Cu2RhO2F [P-3m1] was studied in ML-DFT (r2SCAN), where its ΔH_f equals -0.84 eV per atom.